Learned estimates of DFT results for materials that may not exist (not calculations).

When melt-quenched amorphous In2O3-SnO2-Ga2O3-ZrO2 (molar ratio 20.5:32.9:16.4:30.1) is calculated with ML-r²SCAN+rVV10 (remark: a learned potential made the glass), the formation energy is -2.3 eV/atom. When melt-quenched amorphous S55Hf31Se14 is calculated with ML-r²SCAN+rVV10 (remark: a learned potential made the glass), the formation energy is -1.5 eV/atom. We ran ML-r²SCAN+rVV10 on melt-quenched amorphous ZnO-In2O3-WO3 (molar ratio 87.1:7.5:5.4) (remark: a learned potential made the glass) and found that its formation energy is -1.6 eV/atom. When amorphous Si64Zr33Nb3 oxide is calculated with ML-r²SCAN+rVV10 (remark: a learned potential made the glass), the formation energy is -3.2 eV/atom. When amorphous Mo29W71 is calculated with ML-DFT (r2SCAN) (remark: a learned potential made the glass), the formation energy is 0.4 eV/atom. When melt-quenched amorphous ZrO2-Y2O3-Ta2O5 (molar ratio 61.1:27.1:11.8) is calculated with ML-r²SCAN+rVV10 (remark: a learned potential made the glass), the formation energy is -3.6 eV/atom. We ran ML-r²SCAN+rVV10 on melt-quenched amorphous ZrO2-TiO2-SrO (molar ratio 72:15:13) (remark: a learned potential made the glass) and found that its formation energy is -3.6 eV/atom. We ran ML-r²SCAN+rVV10 on amorphous Si20Te40Ga40 (remark: a learned potential made the glass) and found that its formation energy is -0.1 eV/atom. We ran ML-DFT (r2SCAN) on melt-quenched amorphous Mo50B41Si9 (remark: a learned potential made the glass) and found that its formation energy is -0.1 eV/atom. We ran ML-r²SCAN+rVV10 on melt-quenched amorphous TiO2-Ta2O5-HfO2 (molar ratio 52.4:19:28.6) (remark: a learned potential made the glass) and found that its formation energy is -3.3 eV/atom. We ran ML-r²SCAN+rVV10 on amorphous Al57Ti31Si12 oxynitride with 50% N (remark: a learned potential made the glass) and found that its formation energy is -2.3 eV/atom. When melt-quenched amorphous MgO-BaO-P2O5 (molar ratio 76.3:16.1:7.5) is calculated with ML-r²SCAN+rVV10 (remark: a learned potential made the glass), the formation energy is -2.9 eV/atom.